Predictions of a model fitted to DFT for known or invented materials

ML-r2SCAN+rVV10 run on Y4AsSe3 [I4/mmm], (100) surface finished: mean in-plane tensile surface stress = 1.61 N/m